Estimated by a model fitted to DFT

film of Sr2NI(0001) (R-3m) on BiOI(001) (P4/nmm); surrogate r²SCAN+rVV10; work of separation: 0.15 J m-2
film of Sr2B2O5(001) (P21/c) on BiVO4(010) (C2/c); surrogate r²SCAN+rVV10; work of separation: 0.9 J m-2
film of Bi2Te3(0001) (R-3m) on AlP(111)A (F-43m); surrogate r²SCAN+rVV10; work of separation: 0.65 J m-2
film of YB2(10-10) (P6/mmm) on V3Ge(111) (Pm-3n); surrogate r²SCAN+rVV10; work of separation: 5.97 J m-2
film of ZrN(100) (Fm-3m) on HfSiS(001) (P4/nmm); surrogate r²SCAN+rVV10; work of separation: 1.28 J m-2
film of GaS(0001) (P63/mmc) on V2MoO8(010) (Cmm2); surrogate r²SCAN+rVV10; work of separation: 0.26 J m-2
In(101) on Pt-terminated PtCoO2(0001) (delafossite structure); surrogate r²SCAN+rVV10 (remark: this method has passed no lab check, and failed one on pairs that react); work of separation: 4.08 J m-2
film of Co2FeSi(100) (Fm-3m) on YPt3(110) (Pm-3m); surrogate r²SCAN+rVV10; work of separation: 4.74 J m-2
I4/mcm Pt3Ge(211) on Pm-3m NdHg(111); surrogate r²SCAN+rVV10; work of separation: 3.44 J m-2
film of PbTiO3(100) (Pm-3m) on LiOH(001) (P4/nmm); surrogate r²SCAN+rVV10; work of separation: 0.68 J m-2
film of AlB2(10-11) (P6/mmm) on CuGaSe2(101) (I-42d); surrogate r²SCAN+rVV10 (remark: this method failed a lab check: work of separation); work of separation: 1.04 J m-2
film of ZnCN2(110) (I-42d) on Cu2ZnGeSe4(101) (I-42m); surrogate r²SCAN+rVV10; work of separation: 0.84 J m-2